Machine-learning estimates for materials that may not exist (not calculations).

ML-HSE06+D3 run on SnCdTl2Se3S (Cm) finished: estimated E_gap = 1.31 eV
ML-HSE06 run on Ca2ScSbO6 (P21/c) finished: estimated E_gap = 5.84 eV
ML-HSE06 run on LiRbHPO3 (C2) finished: estimated E_gap = 7.09 eV
ML-HSE06 with spin-orbit coupling run on AlY2TeSeBr5 (Imm2) finished: estimated E_gap = 2.95 eV
ML-HSE06 run on MnSb2O6Se (P63/m) finished: estimated E_gap = 3.28 eV
ML-HSE06 run on Sr2CeRuO6 (P21/c) finished: estimated E_gap = 1.53 eV
ML-HSEsol run on Ag4Pu3Br7Cl6 (P3m1) finished: estimated E_gap = 2.76 eV
ML-HSE06 with spin-orbit coupling run on ZnAg5Cs5As4 (P2/m) finished: estimated E_gap = 1.75 eV
ML-HSE06 run on YAgCs2Br6 (Fm-3m) finished: estimated E_gap = 4.63 eV
ML-HSE06 run on PrY2ScAs4 (P-4m2) (remark: 4f levels left out) finished: estimated E_gap = 0.00 eV
ML-HSE06 run on Y8Sb2As3Se7 (P1) finished: estimated E_gap = 0.06 eV
ML-HSE06 run on GaCu2BTe4 (I-4) finished: estimated E_gap = 1.57 eV